# Estimates from a network trained on simulations for known or invented materials (not simulated directly)

We ran ML-r2SCAN+rVV10 on cubic CaF2(111) with a tetragonal RuO2(100) overlayer, fit 4 and found that its interface dipole barrier is 0.90 eV.
When cubic CdTe(100) with a cubic MgSe2(100) overlayer is calculated with ML-r2SCAN+rVV10, the interface dipole barrier is -0.09 eV.
We ran ML-r2SCAN+rVV10 on cubic GeTe(111) with a trigonal MgCl2(0001) overlayer and found that its interface dipole barrier is -0.17 eV.
We ran ML-r2SCAN+rVV10 on cubic SrTiO3(100) with a monoclinic XeF4(10-2) overlayer and found that its interface dipole barrier is 1.35 eV.
We ran ML-r2SCAN+rVV10 on cubic BN(110) with an orthorhombic Sb2S3(100) overlayer, fit 2 and found that its interface dipole barrier is -0.67 eV.
When hexagonal GaN(11-20) with a cubic BaF2(110) overlayer is calculated with ML-r2SCAN+rVV10, the interface dipole barrier is -2.51 eV.
We ran ML-r2SCAN+rVV10 on P-3m1 SnS2(0001) on P-3m1 BaMg2Sb2(0001) and found that its interface dipole barrier is 1.11 eV.
We ran ML-r2SCAN+rVV10 on rhombohedral RbYS2(11-20) with a trigonal AlPO4(0001) overlayer and found that its interface dipole barrier is 2.13 eV.
When orthorhombic SrSi6N8(100) with a cubic NaCl(100) overlayer, fit 3 is calculated with ML-r2SCAN+rVV10, the interface dipole barrier is -1.86 eV.
We ran ML-r2SCAN+rVV10 on cubic GaSb(110) with a cubic Co2FeGa(110) overlayer and found that its interface dipole barrier is 0.66 eV.
When tetragonal NdOBr(001) with a cubic TiC(100) overlayer is calculated with ML-r2SCAN+rVV10, the interface dipole barrier is 0.32 eV.
We ran ML-r2SCAN+rVV10 on cubic LiH(100) with an orthorhombic SrZrO3(001) overlayer, fit 2 and found that its interface dipole barrier is 0.07 eV.
When monoclinic Gd3BiO3(100) with a tetragonal SnO2(110) overlayer is calculated with ML-r2SCAN+rVV10, the interface dipole barrier is 2.45 eV.
When tetragonal CdSnP2(110) with a cubic TaC(100) overlayer is calculated with ML-r2SCAN+rVV10, the interface dipole barrier is -1.12 eV.
When cubic Dy2O3(110) with a hexagonal BeO(10-10) overlayer is calculated with ML-r2SCAN+rVV10, the interface dipole barrier is 1.77 eV.
We ran ML-r2SCAN+rVV10 on tetragonal PtS(101) with an orthorhombic RuB2(110) overlayer and found that its interface dipole barrier is 0.20 eV.
When Fm-3m Pd(111) on Fm-3m KF(100), fit 2 is calculated with ML-r2SCAN+rVV10, the interface dipole barrier is 1.77 eV.
We ran ML-r2SCAN+rVV10 on orthorhombic CsS(011) with a cubic Fe4N(110) overlayer and found that its interface dipole barrier is 1.99 eV.
We ran ML-r2SCAN+rVV10 on trigonal GaAsO4(0001) with a hexagonal CdSe(11-20) overlayer, fit 3 and found that its interface dipole barrier is -0.98 eV.
We ran ML-r2SCAN+rVV10 on orthorhombic Bi2S3(100) with an orthorhombic BaI2(100) overlayer and found that its interface dipole barrier is 0.39 eV.
When tetragonal Ca4As2O(001) with a cubic KTaO3(100) overlayer is calculated with ML-r2SCAN+rVV10, the interface dipole barrier is -1.89 eV.
When cubic ScNiBi(110) with a monoclinic PaCl5(11-1) overlayer is calculated with ML-r2SCAN+rVV10, the interface dipole barrier is 1.29 eV.
When tetragonal Cu2ZnSiTe4(001) with an orthorhombic MoO3(100) overlayer is calculated with ML-r2SCAN+rVV10, the interface dipole barrier is 2.03 eV.
We ran ML-r2SCAN+rVV10 on cubic TlBr(110) with a trigonal Mg4Ta2O9(0001) overlayer and found that its interface dipole barrier is -0.87 eV.
When orthorhombic ZnSiN2(010) with a cubic BaF2(111) overlayer, fit 2 is calculated with ML-r2SCAN+rVV10, the interface dipole barrier is -2.01 eV.
When cubic Lu2O3(110) with a rhombohedral Ga2O3(01-12) overlayer is calculated with ML-r2SCAN+rVV10, the interface dipole barrier is 1.79 eV.
We ran ML-r2SCAN+rVV10 on Pm-3m AuZn(110) on F-43m AlAs(110) and found that its interface dipole barrier is 0.20 eV.
When Fm-3m Rb2PtCl6(100) on R-3m RbLuSe2(0001) is calculated with ML-r2SCAN+rVV10, the interface dipole barrier is 2.61 eV.
When cubic LiF(100) with a cubic CaTe(100) overlayer is calculated with ML-r2SCAN+rVV10, the interface dipole barrier is 1.17 eV.
We ran ML-r2SCAN+rVV10 on rhombohedral ZnPtF6(01-12) with a rhombohedral CdCl2(0001) overlayer and found that its interface dipole barrier is -0.14 eV.
We ran ML-r2SCAN+rVV10 on cubic PtP2(100) with a cubic Ir(110) overlayer and found that its interface dipole barrier is -0.37 eV.
We ran ML-r2SCAN+rVV10 on cubic Cu3NbSe4(100) with a monoclinic Ni3Sn4(100) overlayer and found that its interface dipole barrier is 0.15 eV.